These calculated values have been blurred a little, so none is exact

Formula  Symmetry  System  Theory  Remark  Result
wurtzite GaN  P63mc  extra, interstitial nitrogen atom beside arsenic at a nitrogen site  approximate HSE06  As_N–N_i(-1) is lower with its parts further apart  pair binding energy (As_N(0) + N_i(-1) → As_N–N_i(-1)) -0.13 eV
wurtzite ZnO  P63mc  indium atom occupying a zinc site beside substitutional gallium on the zinc sublattice  approximate HSE06  -  binding energy in the neutral charge state 0.02 eV
monoclinic HfO2  -  S_O-V_Hf complex  approximate HSE06  S_O–v_Hf(0) can rearrange into a lower defect; S_O–v_Hf can rearrange into a lower defect; the host may rearrange around v_Hf(0)  energy gain upon S_O(0) + v_Hf(0) → S_O–v_Hf(0) 7.03 eV
α-Al2O3  R-3c  Ca on the Al site paired with a H_i interstitial  approximate HSE06  -  binding energy (positive if they attract) (Ca_Al(0) + H_i(+1) → Ca_Al–H_i(+1)) 0.89 eV
ZrSiO4  -  He_i in the 0 charge state, zircon-type  approximate r2SCAN  -  kinetic barrier to long-range diffusion (along [0 0 1]) 0.14 eV
AlN  P63mc  helium migration by the interstitial mechanism, wurtzite, charge 0  approximate r2SCAN  -  migration barrier (along [0 0 1]) 1.43 eV
zinc-blende GaAs  -  C_As substitution next to Cu replacing a Ga atom  approximate HSE06  -  pair binding energy at total charge -3 -0.48 eV
β-Ga2O3  -  lithium substituting for gallium beside beryllium on the gallium site  approximate HSE06  -  thermodynamic charge transition level (-2/-3) from the valence band 2.02 eV
Si  Fd-3m  K migration by the interstitial mechanism, diamond-cubic, charge +1  approximate HSE06  -  migration barrier (in all three dimensions) 1.41 eV
HfZrO4  Pc  zirconium vacancy, an ordered alloy  approximate HSE06  the host may rearrange around v_Zr(-1); v_Zr can rearrange into a lower defect  transition level above valence band (-1/-2) 1.28 eV
GaP  F-43m  interstitial Pd diffusion, zinc-blende, charge 0  approximate HSE06  -  migration barrier (in all three dimensions) 0.65 eV
zinc-blende BAs  -  complex of the B vacancy and C on the As sublattice at nearest-neighbour separation  approximate HSE06  -  ε(-2/-3) − E_V 1.84 eV
anatase TiO2  -  Y on Ti's site next to a vacancy of O  approximate HSE06  Y_Ti–v_O(+1) is lower with its parts further apart  pair binding energy (Y_Ti(-1) + v_O(+2) → Y_Ti–v_O(+1)) -0.2 eV
bixbyite In2O3  Ia-3  N_O substitution paired with interstitial F  approximate HSE06  N_O–F_i(0) can rearrange into a lower defect; the host may rearrange around N_O–F_i(0); N_O–F_i can rearrange into a lower defect; F_i can rearrange into a lower defect  binding energy, neutral complex from neutral partners 0.83 eV
diamond-cubic Ge  -  Al on the Ge sublattice in the first coordination shell of substitutional Al on the Ge site  approximate HSE06  -  charge-conserving binding energy for Al_Ge(-1) + Al_Ge(-1) → Al_Ge–Al_Ge(-2) -0.99 eV
monoclinic ZrO2  P21/c  Sr substituting for Zr and F substituting for O side by side  approximate HSE06  -  binding energy (Fermi level at mid-gap) 0.75 eV
La2O3  P-3m1  migration of interstitial Cr, hexagonal, charge +3, unpaired electrons: 3  approximate r2SCAN  The lowest form's or the saddle's largest moves, in the smaller cell and then in HSE06, add up to over 0.8 Å, so HSE06's value is less sure  migration barrier (within the (0 0 1) plane) 1.47 eV
SrTiO3  I4/mcm  S interstitial [+2], tetragonal  approximate r2SCAN  -  hopping barrier for long-range diffusion (in all three dimensions) 1.47 eV
low quartz (SiO2)  -  Zr substituting for Si immediately neighbouring one B atom in place of a host Si atom  approximate HSE06  the host may rearrange around B_Si–Zr_Si(+1)  binding energy evaluated at the valence band's top 0.72 eV
zinc-blende ZnTe  -  Mg substituting Zn and migrating via a Zn vacancy, q = -2  approximate HSE06  -  migration barrier (in all three dimensions) 1.33 eV
zinc-blende InP  -  substitutional Be on the In site as a nearest neighbour of a single C atom replacing P  approximate HSE06  -  charge-neutral pair binding energy -0.01 eV
4H-SiC  -  vacancy on the carbon site beside a magnesium atom occupying a silicon site  approximate HSE06  -  +1/0 charge-state transition energy above the VBM -0.05 eV
β-Si3N4  -  nearest-neighbour pair of one Hf atom in place of a host Si atom and the Si-on-N substitution  approximate HSE06  some electrons of Hf_Si–Si_N(-3) may be the host's own  transition level above valence band (-2/-3) 4.6 eV
diamond (C)  -  extra, interstitial C atom next to a C_i interstitial  approximate HSE06  -  binding energy, neutral complex from neutral partners 6.91 eV
Ta  Im-3m  substitutional Ti on the Ta sublattice diffusing with a Ta vacancy, bcc  approximate r2SCAN  -  activation energy for migration (in all three dimensions) 0.79 eV